Surrogate-model predictions

ML-predicted HSE06 gives the (Se_{O}–Se_{O}) defect complex in α-Al2O3 (space group R-3c, no. 167) (remark: shallow levels aren't counted) a (+/0) charge transition level below the CBM of 5.72 eV. ML-HSE06 gives Al on Hf's site next to interstitial Co in monoclinic HfO2 (space group P21/c) (remark: shallow levels aren't counted) a (+/0) charge transition level below the CBM of 2.47 eV.